## Ir2ZrGa in I4/mmm
ML-DFT (r2SCAN) results
shear modulus G: 89 GPa

## orthorhombic MoCo₂ in Immm
ML-DFT (r2SCAN) results
shear modulus G: 102 GPa